# Neural-network predictions for possibly hypothetical materials (not simulated directly)

Q: What does ML-r2SCAN give for Ti5Co4 in C2/m?
A: The predicted band gap is 0.00 eV.